Throughout this document, values are a machine-learned model's estimates of what the named functional would produce, not calculations or measurements. Some random noise has been added.

Evaluating the relaxed interfacial work of separation for a film of Os(0001) on ε-TaN-type TaN(10-11) with an amount of N equivalent to 1/2 ML at the interface (remark: not checked against measurements) with ML-estimated r2SCAN gives 2.0 J/m².
The ML-estimated HSE06 data give the pair binding energy for an interstitial Ru atom and substitutional Bi on the Ge site in adjacent positions in the germanium lattice (remark: all defects neutral) as -0.18 eV.
For a defect pair in SiGe, ordered as zinc blende (the real alloy is random) with an interstitial B atom next to the Sb-on-Si substitution, the ML-estimated HSE06 neutral-pair binding energy (positive when the pair is more stable than its separate neutral parts) is 0.6 eV.
Checked the ML-estimated HSE06 defect-defect binding energy for a single Ag interstitial with one Nb atom in an interstitial position as its nearest neighbour in SiGe (F-43m) (remark: all defects neutral) and got 0.6 eV.
Within the ML-estimated r2SCAN approximation, the dopant segregation energy (best interface site relative to the semiconductor interior, negative if the interface is preferred) for a substitutional Al atom at the Hf5Ge3 (Mn5Si3 type)/Si(111) interface (remark: an idealized interface) takes the value about -1.5 eV.
Within the ML-estimated r2SCAN+rVV10 approximation, the impurity-modified work of separation for Si2N2O(110) (sinoite structure) coated with Cr(110), with N at a dose of 1.3e15 cm^-2 at the boundary (remark: this method failed its lab check) takes the value 1.3 J/m².
In the case of the Hf_i defect held at the Mg2V complex in germanium, the incremental binding energy (separate cluster and interstitial minus the combined complex, all neutral) from ML-estimated HSE06 is 2.1 eV.
Using ML-estimated r2SCAN, we find that the interface segregation energy for Ir2Si (Co2Si type) on SiGe(001) with the Na_i defect at the interface (remark: an idealized interface) is about -1.2 eV.
